Estimates for ideal, clean interfaces

cubic YAg(111) on hexagonal CdSe(0001)A
functional: estimated r2SCAN+rVV10
remark: this method failed a lab check: work of separation
work of interfacial separation: 2.15 J m-2

monoclinic NbAs$_2$(001) on orthorhombic CrB(111)
functional: estimated r2SCAN+rVV10
work of interfacial separation: 3.41 J m-2

cubic Ni(111) on trigonal Ge$_2$As$_2$Te$_5$(0001)
functional: estimated r2SCAN+rVV10
remark: this method failed a lab check: work of separation
work of interfacial separation: 1.74 J m-2

orthorhombic PdSi(011) on cubic MgS(100)
functional: estimated r2SCAN+rVV10
remark: this method failed a lab check: work of separation
work of interfacial separation: 0.65 J m-2

Fm-3m AgCl(100) on Fdd2 Ba3P4(110)
functional: estimated r2SCAN+rVV10
work of interfacial separation: 1.27 J m-2

tetragonal ZrSiSe(001) on rhombohedral ZnTiO$_3$(0001)
functional: estimated r2SCAN+rVV10
remark: this method failed a lab check: work of separation
work of interfacial separation: 0.46 J m-2

hexagonal NiAs(10$\bar{1}$0) on cubic BaSe(100)
functional: estimated r2SCAN+rVV10
remark: this method failed a lab check: work of separation
work of interfacial separation: 0.49 J m-2

TaN(10$\bar{1}$0) [P$\bar{6}$2m] on rhombohedral RbHoS$_2$(0001)
functional: estimated r2SCAN+rVV10
remark: this method failed a lab check: work of separation
work of interfacial separation: 0.43 J m-2

F-43m NiMnSb(111) on Cmc21 Si2N2O(110)
functional: estimated r2SCAN+rVV10
remark: this method failed a lab check: work of separation
work of interfacial separation: 2.4 J m-2

P63mc InN(10-10) on C2/m AlNbO4(20-1)
functional: estimated r2SCAN+rVV10
work of interfacial separation: 0.79 J m-2

cubic LaZn(110) on monoclinic Pd$_7$Se$_2$(10$\bar{1}$)
functional: estimated r2SCAN+rVV10
work of interfacial separation: 3.27 J m-2

cubic NiAl(110) on cubic GaAs(110)
functional: estimated r2SCAN+rVV10
remark: this method failed a lab check: work of separation
work of interfacial separation: 1.46 J m-2

Pm-3m RbCaF3(110) on P63/mmc LiO(10-12)
functional: estimated r2SCAN+rVV10
work of interfacial separation: 1.27 J m-2

cubic ScNi$_2$(110) on cubic LiBr(100)
functional: estimated r2SCAN+rVV10
remark: this method failed a lab check: work of separation
work of interfacial separation: 0.78 J m-2

tetragonal ZrGeO$_4$(112) on cubic Li$_2$Te(110)
functional: estimated r2SCAN+rVV10
work of interfacial separation: 0.97 J m-2

Cmcm TaB(111) on Pm-3m MgPd(110)
functional: estimated r2SCAN+rVV10
work of interfacial separation: 3.14 J m-2

P21/c HfO2(10-1) on P-3m1 SrMg2Sb2(0001)
functional: estimated r2SCAN+rVV10
work of interfacial separation: 1 J m-2

orthorhombic NiSi(011) on orthorhombic Cu$_3$Al(001)
functional: estimated r2SCAN+rVV10
work of interfacial separation: 2.81 J m-2

Imm2 Cu2GeTe3(010) on P42/mnm ZnSb2O6(101)
functional: estimated r2SCAN+rVV10
remark: this method failed a lab check: work of separation
work of interfacial separation: 0.59 J m-2

cubic TiIr$_3$(111) on trigonal PbSb$_2$O$_6$(11$\bar{2}$0)
functional: estimated r2SCAN+rVV10
remark: this method failed a lab check: work of separation
work of interfacial separation: 2.6 J m-2

TiAl(101)/C54-type TiSi$_2$(001) stack
functional: estimated r2SCAN+rVV10
remark: this method has passed no lab check, and failed one on pairs that react
work of separation (WoS): 3.77 J m-2

TiSi$_2$(001) [Cmcm] on orthorhombic SrCaSi(100)
functional: estimated r2SCAN+rVV10
remark: this method failed a lab check: work of separation
work of interfacial separation: 0.95 J m-2

cubic Cu$_3$Au(100) on hexagonal Mo$_2$GaC(0001)
functional: estimated r2SCAN+rVV10
work of interfacial separation: 4.59 J m-2

hexagonal Pd$_2$Si(0001) on orthorhombic SnWO$_4$(010)
functional: estimated r2SCAN+rVV10
remark: this method failed a lab check: work of separation
work of interfacial separation: 0.96 J m-2